ML-r2SCAN+rVV10 gives a neutral Cs vacancy defect (Vac_Cs) in hexagonal Cs3H9Rh2 in P6_3/mmc (cesium chemical potential at its upper limit) an energy of formation of 2.98 eV.
ML-r2SCAN with HSE06's shift gives amorphous Se-Te-Ge (23 at.% Te and 10 at.% Ge, balance Se) (remark: a learned potential made the glass; this method failed a lab check) an estimated E_Tauc of 1.10 eV.
ML-r2SCAN+rVV10 gives amorphous Si68Al32 oxynitride with 30% N (remark: a learned potential made the glass) a mass per unit volume of 2.75 g cm⁻³.
ML-r2SCAN with HSE06's shift gives amorphous Si52Ge48 oxynitride with 44% N (remark: a learned potential made the glass; this method failed a lab check) an estimated E_Tauc of 4.08 eV.
ML-DFT (r2SCAN) gives Fe16Bi3Sb21Se8 in Amm2 a formation energy of -0.04 eV/atom.
ML-hybrid DFT (HSE06) predicts that S substituting for Sb (S_Sb) in hexagonal gallium(III) antimonide in P6_3mc (remark: further charges may be stable) has a (0/+1) CTL above the VBM of 0.66 eV.
ML-DFT (r2SCAN) predicts that rhombohedral Li6MoO6 in R-3 has an optical dielectric constant of 3.73.
ML-DFT (r2SCAN) predicts that CaGe(WO4)3 in R3c has an effective mass (holes) of 6.0 m_e.
ML-DFT (r2SCAN) gives a stack with Ge oxide between amorphous SiO2 and amorphous HfO2 at a coverage of 3.6×10¹⁴ cations/cm² (remark: a learned potential made the glass; this method failed a lab check; the HfO2 is largely crystalline) a shift in threshold voltage of -0.060 V.
ML-r2SCAN+rVV10 predicts that a (100)-oriented surface of orthorhombic Be2CdSe5Zn2 in Cmc2_1 has an ionization potential (IP) of 6.19 eV.
ML-r2SCAN+rVV10 gives amorphous Te-B-Ta (18 at.% B and 14 at.% Ta, balance Te) (remark: a learned potential made the glass) a mass per unit volume of 5.95 g cm⁻³.
ML-r2SCAN+rVV10 with HSE06 band edges gives a P4_12_12 SiO2 (100)/Pm-3m BaZrO3 (110) junction a VBO (SiO2 relative to BaZrO3) of -1.44 eV.